ML-r2SCAN with HSE06 band edges predicts that substitutional osmium on the vanadium site in monoclinic V2O5 [Cc, monoclinic] (in the growth that favours it most) (remark: further charges may be stable) has a formation energy with Fermi level in mid gap of 0.28 eV.
ML-r2SCAN+rVV10 with HSE06 band edges gives substitutional platinum on the magnesium site in chalcopyrite MgGeSb2 (in the growth that favours it most) (remark: further charges may be stable) a formation energy with Fermi level in mid gap of 2.27 eV.
an ML model of the study of a defect (r2SCAN, against HSE06's band edges) gives a fluorine interstitial defect in monoclinic NbRbO3 [C2/m, monoclinic] (remark: further charges may be stable) a defect's formation energy in mid-gap, under the growth that favours it of 1.12 eV.
ML-r2SCAN+rVV10 with HSE06 band edges gives substitutional antimony on the tellurium site in chalcopyrite AlAgTe2 (in the growth that favours it most) (remark: further charges may be stable) a formation energy with Fermi level in mid gap of 0.61 eV.
ML-r2SCAN+rVV10 with HSE06 band edges predicts that an indium antisite on the bismuth site in triclinic Bi4InScTe9 [P1, triclinic] (in the growth that favours it most) (remark: further charges may be stable) has a formation energy with Fermi level in mid gap of 0.16 eV.
ML-r2SCAN+rVV10 with HSE06 band edges gives V on In's site in InP [F-43m] (in the growth that favours it most) (remark: further charges may be stable) a formation energy with Fermi level in mid gap of 1.48 eV.
ML-r2SCAN with HSE06 band edges predicts that Se on Te's site in YCuTeSe [P4/nmm] (in the growth that favours it most) (remark: further charges may be stable) has a formation energy with Fermi level in mid gap of 0.15 eV.
ML-r2SCAN with HSE06 band edges gives a tellurium antisite on the magnesium site in monoclinic MgTeO4 [P2/c, monoclinic] (in the growth that favours it most) (remark: further charges may be stable) a formation energy with Fermi level in mid gap of 0.60 eV.
ML-r2SCAN+rVV10 with HSE06 band edges gives substitutional lithium on the magnesium site in hexagonal MgSe [P6_3mc, hexagonal] (in the growth that favours it most) (remark: further charges may be stable) a formation energy with Fermi level in mid gap of 0.26 eV.
ML-r2SCAN with HSE06 band edges predicts that substitutional tantalum on the arsenic site in orthorhombic BiAsO4 [Pbcn, orthorhombic] (in the growth that favours it most) (remark: further charges may be stable) has a formation energy with Fermi level in mid gap of 0.59 eV.
an ML model of the study of a defect (r2SCAN, against HSE06's band edges, with one trapped carrier's self-interaction removed) predicts that a hydrogen interstitial defect in scheelite-type VErO4 (remark: further charges may be stable) has a defect's formation energy in mid-gap, under the growth that favours it of 0.36 eV.
an ML model of the study of a defect (r2SCAN, against HSE06's band edges) gives an oxygen self-interstitial in trigonal V2Cs4O7 [P-3m1, trigonal] (remark: further charges may be stable) a defect's formation energy in mid-gap, under the growth that favours it of 1.58 eV.
an ML model of the study of a defect (r2SCAN+rVV10, against HSE06's band edges) gives interstitial Cl in SiI2 [P63/m] (remark: further charges may be stable) a defect's formation energy in mid-gap, under the growth that favours it of 1.18 eV.
ML-r2SCAN with HSE06 band edges gives a silver-site vacancy in triclinic Cs3MgSiAg23S16 [P-1, triclinic] (in the growth that favours it most) (remark: further charges may be stable) a formation energy with Fermi level in mid gap of 0.19 eV.
ML-r2SCAN with HSE06 band edges gives substitutional antimony on the sulfur site in monoclinic In2HgCu2S5 [Cm, monoclinic] (in the growth that favours it most) (remark: further charges may be stable) a formation energy with Fermi level in mid gap of 1.30 eV.
ML-r2SCAN+rVV10 with HSE06 band edges gives substitutional antimony on the selenium site in tetragonal MgSi2Se5 [I-42d, tetragonal] (in the growth that favours it most) (remark: further charges may be stable) a formation energy with Fermi level in mid gap of 1.69 eV.
ML-r2SCAN with HSE06 band edges gives Nd on Ba's site in Ba2Sn3O8 [C2/m] (in the growth that favours it most) (remark: further charges may be stable) a formation energy with Fermi level in mid gap of -0.80 eV.
ML-r2SCAN with HSE06 band edges predicts that a copper interstitial defect in monoclinic GaCaF5 [C2/c, monoclinic] (in the growth that favours it most) (remark: further charges may be stable) has a formation energy with Fermi level in mid gap of 1.51 eV.
ML-r2SCAN with HSE06 band edges predicts that interstitial H in TbPtSb [F-43m] (in the growth that favours it most) (remark: further charges may be stable) has a formation energy with Fermi level in mid gap of 1.60 eV.
ML-r2SCAN+rVV10 with HSE06 band edges predicts that a phosphorus self-interstitial in monoclinic In2Sr3P4 [C2/c, monoclinic] (in the growth that favours it most) (remark: further charges may be stable) has a formation energy with Fermi level in mid gap of 1.10 eV.
ML-r2SCAN+rVV10 with HSE06 band edges gives substitutional bromine on the selenium site in tetragonal BeCd4Se5 [I-4, tetragonal] (in the growth that favours it most) (remark: further charges may be stable) a formation energy with Fermi level in mid gap of -0.10 eV.
ML-r2SCAN with HSE06 band edges predicts that a silver-site vacancy in monoclinic Al2Ag2TeSe3 [C2, monoclinic] (in the growth that favours it most) (remark: further charges may be stable) has a formation energy with Fermi level in mid gap of 0.10 eV.
ML-r2SCAN+rVV10 with HSE06 band edges predicts that substitutional samarium on the cadmium site in tetragonal InCd2AgSe4 [I-42m, tetragonal] (in the growth that favours it most) (remark: further charges may be stable) has a formation energy with Fermi level in mid gap of 1.10 eV.
ML-r2SCAN with HSE06 band edges gives substitutional chlorine on the oxygen site in monoclinic Y2K5Si4O13F [P2_1/m, monoclinic] (in the growth that favours it most) (remark: further charges may be stable) a formation energy with Fermi level in mid gap of 1.57 eV.